Ga0.8125Al0.1875N/Al0.8125In0.1875N heterojunction (substrate: AlN(0001))
functional: ML-HSE06 + SOC
remark: this method failed a lab check
band offset VBM(Al0.1875Ga0.8125N) − VBM(In0.1875Al0.8125N): 0.14 eV

Ge0.875Sn0.125/Hg0.375Zn0.625S0.6875Se0.25Te0.0625 on GaAs(001)
functional: ML-HSE06 + SOC
remark: this method failed a lab check
band offset VBM(Ge0.875Sn0.125) − VBM(Hg0.375Zn0.625S0.6875Se0.25Te0.0625): 1.43 eV

Ga0.5In0.5P/In0.125Al0.375Ga0.5As0.4375P0.5625 heterojunction (substrate: InP(001))
functional: ML-HSE06 + SOC
remark: this method failed a lab check
band offset VBM(In0.5Ga0.5P) − VBM(In0.125Al0.375Ga0.5As0.4375P0.5625): -0.08 eV

Mg0.0625Cd0.9375Se/ZnTe heterojunction (substrate: InP(001))
functional: ML-HSE06 + SOC
remark: this method failed a lab check
band offset VBM(Cd0.9375Mg0.0625Se) − VBM(ZnTe): -0.93 eV

Ga0.5Al0.5Sb/AlSb0.25As0.75 heterojunction (substrate: In0.0625Al0.9375Sb(110))
functional: ML-HSE06 + SOC
remark: this method failed a lab check
band offset VBM(Al0.5Ga0.5Sb) − VBM(AlAs0.75Sb0.25): 0.38 eV

Al0.625Ga0.375As/In0.3125Al0.6875As on GaAs(110)
functional: ML-HSE06 + SOC
remark: this method failed a lab check
band offset VBM(Al0.625Ga0.375As) − VBM(In0.3125Al0.6875As): -0.14 eV

Ga0.125In0.875As/Al0.625Ga0.375As0.5Sb0.5 heterojunction (substrate: In0.5Al0.5As(001))
functional: ML-HSE06 + SOC
remark: this method failed a lab check
band offset VBM(In0.875Ga0.125As) − VBM(Al0.625Ga0.375As0.5Sb0.5): -0.01 eV

In0.25Al0.75As0.625Sb0.375/In0.75Ga0.25P on In0.5Ga0.5As(001)
functional: ML-HSE06 + SOC
remark: this method failed a lab check
band offset VBM(In0.25Al0.75As0.625Sb0.375) − VBM(In0.75Ga0.25P): 0.49 eV

Ga0.5625Al0.4375Sb/GaSb0.6875As0.3125 heterojunction (substrate: GaSb(001))
functional: ML-HSE06 + SOC
remark: this method failed a lab check
band offset VBM(Al0.4375Ga0.5625Sb) − VBM(GaAs0.3125Sb0.6875): -0.15 eV

Ga0.0625Al0.9375As/Ge0.75Si0.25 heterojunction (substrate: Ge(110))
functional: ML-HSE06 + SOC
remark: this method failed a lab check
band offset VBM(Al0.9375Ga0.0625As) − VBM(Si0.25Ge0.75): -1.02 eV

In0.25Al0.6875Ga0.0625P/In0.3125Ga0.6875As0.9375P0.0625 heterojunction (substrate: GaAs(001))
functional: ML-HSE06 + SOC
remark: this method failed a lab check
band offset VBM(In0.25Al0.6875Ga0.0625P) − VBM(In0.3125Ga0.6875As0.9375P0.0625): -0.89 eV

GaSb0.3125As0.6875/AlAs heterojunction (substrate: GaAs(001))
functional: ML-HSE06 + SOC
remark: this method failed a lab check
band offset VBM(GaAs0.6875Sb0.3125) − VBM(AlAs): 1.09 eV

Ga0.0625In0.9375As/In0.25Al0.75As0.875Sb0.125 heterojunction (substrate: InP(001))
functional: ML-HSE06 + SOC
remark: this method failed a lab check
band offset VBM(In0.9375Ga0.0625As) − VBM(In0.25Al0.75As0.875Sb0.125): 0.31 eV

AlSb0.25As0.75/In0.0625Al0.3125Ga0.625P heterojunction (substrate: In0.77Ga0.23P(110))
functional: ML-HSE06 + SOC
remark: this method failed a lab check
band offset VBM(AlAs0.75Sb0.25) − VBM(In0.0625Al0.3125Ga0.625P): 0.23 eV

Zn0.1875Cd0.8125Se/In0.3125Al0.6875As0.8125P0.1875 on InP(001)
functional: ML-HSE06 + SOC
remark: this method failed a lab check
band offset VBM(Zn0.1875Cd0.8125Se) − VBM(In0.3125Al0.6875As0.8125P0.1875): -0.50 eV

Al0.875In0.125P/In0.9375Al0.0625As0.3125P0.6875 heterojunction (substrate: GaAs0.5625Sb0.4375(110))
functional: ML-HSE06 + SOC
remark: this method failed a lab check
band offset VBM(In0.125Al0.875P) − VBM(In0.9375Al0.0625As0.3125P0.6875): -0.41 eV

InP/Mg0.375Zn0.625Se heterojunction (substrate: AlAs0.875P0.125(001))
functional: ML-HSE06 + SOC
remark: this method failed a lab check
band offset VBM(InP) − VBM(Zn0.625Mg0.375Se): 0.86 eV

Zn0.375Mg0.625Se0.625Te0.375/CdS heterojunction (substrate: GaAs(001))
functional: ML-HSE06 + SOC
remark: this method failed a lab check
band offset VBM(Zn0.375Mg0.625Se0.625Te0.375) − VBM(CdS): 0.92 eV

Ga0.75Al0.25As/Ga0.5Al0.5As heterojunction (substrate: GaAs(110))
functional: ML-HSE06 + SOC
remark: this method failed a lab check
band offset VBM(Al0.25Ga0.75As) − VBM(Al0.5Ga0.5As): 0.15 eV

AlSb/In0.8125Ga0.1875As0.8125P0.1875 heterojunction (substrate: InP(001))
functional: ML-HSE06 + SOC
remark: this method failed a lab check
band offset VBM(AlSb) − VBM(In0.8125Ga0.1875As0.8125P0.1875): 0.47 eV

Ga0.9375Al0.0625As/Al0.8125Ga0.1875As0.8125P0.1875 heterojunction (substrate: AlAs(110))
functional: ML-HSE06 + SOC
remark: this method failed a lab check
band offset VBM(Al0.0625Ga0.9375As) − VBM(Al0.8125Ga0.1875As0.8125P0.1875): 0.51 eV

AlSb/GaSb0.0625As0.9375 heterojunction (substrate: Al0.6875Ga0.3125As(001))
functional: ML-HSE06 + SOC
remark: this method failed a lab check
band offset VBM(AlSb) − VBM(GaAs0.9375Sb0.0625): 0.59 eV

Al0.875Ga0.125As0.5625P0.4375/Al0.375Ga0.625As0.8125Sb0.1875 on GaP(001)
functional: ML-HSE06 + SOC
remark: this method failed a lab check
band offset VBM(Al0.875Ga0.125As0.5625P0.4375) − VBM(Al0.375Ga0.625As0.8125Sb0.1875): -0.95 eV

GaSb/In0.5Al0.5As0.3125Sb0.6875 heterojunction (substrate: GaSb(001))
functional: ML-HSE06 + SOC
remark: this method failed a lab check
band offset VBM(GaSb) − VBM(In0.5Al0.5As0.3125Sb0.6875): 0.31 eV